Estimates, from a fitted model

compound | ML-estimated atomic volume [Å³/atom]
Ga2PtO4 | 10.97
CaZnSeO | 18.87
K2Hg3H2I8O | 33.7
Ba2SiSe4 (#11) | 30.0
B2H12O3Te7V2 | 16.77
MnV4CuS8 | 17.42
K2CuCl4 | 26.9
SbSCl3 | 28.5
ZnAsTe | 25.4
NaCoC4N4 | 17.78
Nd2GaTaO6 | 13.44
Ba2Hf2ZnO7 | 14.16
EuH3 | 11.55
BaAgBO3 | 14.96
BaCaBi | 37.9
Sc3Ir4Rh2 | 16.17